| Formula | Symmetry | System | Method | Remark | Result |
|---|---|---|---|---|---|
| hexagonal Co2Mg24La6SiN2 | P63/mmc, No. 194 | - | ML-r2SCAN | - | modulus of rigidity 26.1 GPa |
| orthorhombic SnTiO4 | Pbcn, No. 60 | - | ML-r2SCAN+U and HSE06 | - | high-frequency dielectric constant 4.90 |
| (10-10) Ni2In-type Fe2Ge surface | - | - | ML-r2SCAN | - | E_surf 1.38 J m-2 |
| rhombohedral InCuO2 | R-3m, No. 166 | Ru incorporated on the Cu sublattice (Ru(Cu)) | ML-HSE06 | further charges may be stable | (0/+) level relative to the valence band maximum 0.74 eV |
| Ti(GeO3)2 | P21/c | (001) surface | ML-r2SCAN+rVV10 | - | VBM depth below vacuum 8.24 eV |
| cubic Ag3Pr3Sb4 | I-43d, No. 220 | - | ML-HSE06 | 4f levels left out | predicted E_gap 0.76 eV |
| (010) orthorhombic Hg4Ta13Ti3 surface | Pmm2, No. 25 | - | ML-RPBE | - | RPBE adsorption energy of H -0.29 eV |
| SnSiTe3 | P-31m | - | ML-r2SCAN | - | K_0 19.7 GPa |